Approximate values: calculated results with some random noise added.

With the approximate r²SCAN+rVV10 functional, the unrelaxed work of separation W_sep for Cr(100)/monolayer BiOI works out to 1.46 J/m2.
Our approximate r2SCAN estimate of the unrelaxed work of separation for a largely disordered RuZr gate on HfO2, with 4.5 interfacial O atoms per nm² (remark: a learned potential made the glass) is 3.78 J/m2.
If approximate r²SCAN+rVV10 is used for Al(100)/monolayer WSe2, the resulting unrelaxed work of separation W_sep is 0.2 J/m2.
The short answer is that the approximate r²SCAN+rVV10 unrelaxed work of separation W_sep for HfN(100)/monolayer TiS3 (remark: the sheet didn't stay whole) is 4.15 J/m2.
For a system consisting of a largely disordered CrY gate on Al2O3 (remark: a learned potential made the glass), the approximate r2SCAN unrelaxed work of separation is about 4.29 J/m2.
The approximate r²SCAN+rVV10 result for the unrelaxed work of separation W_sep of Mg(10-10)/monolayer GaSe is 0.13 J/m2.
The entry for crystalline ZrAlC2 on amorphous HfSiO4 with 2 O/nm² between them (remark: a learned potential made the glass) records the approximate r2SCAN unrelaxed work of separation as about 1.77 J/m2.
Our approximate r²SCAN+rVV10 estimate of the unrelaxed work of separation W_sep for Pd(111)/monolayer α-In2Se3 (tetrahedral In down) is 1.01 J/m2.
The value we adopt for the approximate r2SCAN unrelaxed work of separation of Ti3W on amorphous SiO2 (remark: a learned potential made the glass) is 3.53 J/m2.
For the unrelaxed work of separation of a crystalline Pt3Au gate on Al2O3, with 2 interfacial O atoms per nm² (remark: a learned potential made the glass), approximate r2SCAN yields 1.10 J/m2.
Question: For monolayer MoSi2N4 on TaN(110), what is the unrelaxed work of separation W_sep in approximate r²SCAN+rVV10? Answer: about 1.10 J/m2.
If you need the unrelaxed work of separation for a Ta3Rh gate on HfO2 (remark: a learned potential made the glass), approximate r2SCAN gives about 3.26 J/m2.
The approximate r2SCAN functional places the unrelaxed work of separation for a Nb3Sc gate on SiO2 (remark: a learned potential made the glass) at about 2.33 J/m2.
Note that the approximate r2SCAN unrelaxed work of separation for a crystalline TiN gate on ZrO2, with 4.5 interfacial O atoms per nm² (remark: a learned potential made the glass) is 4.57 J/m2.
If you need the unrelaxed work of separation W_sep for Ti2CCl2/monolayer ZrSe2, approximate r²SCAN+rVV10 gives about 0.31 J/m2.
If you need the unrelaxed work of separation for a crystalline NbTiN2 gate on Al2O3, with 2 interfacial O atoms per nm² (remark: a learned potential made the glass), approximate r2SCAN gives about 2.66 J/m2.
